Within ML-r2SCAN, crystalline Lu/a-Al<sub>2</sub>O<sub>3</sub>, with 2 O/nm² at the interface (remark: a learned potential made the glass; this method failed a lab check) is found to have an effective metal work function of 3.29 eV. monoclinic BiVO<sub>4</sub>(010)/Ba<sub>2</sub>In<sub>2</sub>O<sub>5</sub>(100) was studied in ML-r2SCAN+rVV10 (remark: this method failed a lab check), where its ideal work of separation equals 1.57 J/m^2. The (11-21) surface of FeCo<sub>21</sub>Sb<sub>4</sub> [P6<sub>3</sub>/mmc, no. 194] was studied in an ML model of the study of adsorption in HSE06 (starting from r2SCAN's structures), where its energy of oxygen adsorption with the Heyd–Scuseria–Ernzerhof (HSE06) functional equals -0.19 eV. Mg<sub>2</sub>CdTe<sub>2</sub>S [Cmc2<sub>1</sub>, no. 36] was studied in ML-r2SCAN (remark: without LO-TO splitting), where its highest Γ-point phonon frequency equals 323 cm-1. Within ML-r2SCAN, MgCo<sub>16</sub>Si<sub>18</sub>P<sub>6</sub> [P-6m2, no. 187] is found to have a bulk modulus B of 198 GPa. Ru(10-10) on a CuFeO<sub>2</sub>(01-12) substrate was studied in ML-r2SCAN+rVV10 with HSE06 band edges (remark: this method failed a lab check), where its φ<sub>Bn</sub> equals 0.85 eV. Mg<sub>2</sub>InVN<sub>4</sub> [I-42m, no. 121] was studied in ML-r2SCAN+rVV10, where its bulk modulus B equals 150 GPa. P4/nmm PbBrF(001) on Fm-3m ZrO2(110) was studied in ML-r2SCAN+rVV10 with HSE06 band edges, where its valence band discontinuity ΔE<sub>v</sub> (positive if higher in PbBrF) equals -1.27 eV. Co<sub>3</sub>NiP<sub>4</sub> [Pm, no. 6] was studied in ML-r2SCAN, quasi-harmonic to first order, where its direction-averaged linear expansion coefficient α<sub>L</sub>(300 K) computed with the r2SCAN functional equals 9.7 10⁻⁶/K. NdAgSi<sub>2</sub> [I4<sub>1</sub>/amd, no. 141] was studied in ML-r2SCAN (remark: 4f levels left out), where its estimated electronic band gap equals 0.00 eV. A vanadium substitutional on gallium in GaAlF<sub>6</sub> [R-3, no. 148] was studied in ML-DD-RSH-CAM (remark: further charges may be stable), where its (+/0) charge transition level above the VBM equals 5.23 eV. Within ML-r2SCAN, BeMo4O7 [Cmmm] is found to have a formation energy from the elements of -1.93 eV/atom.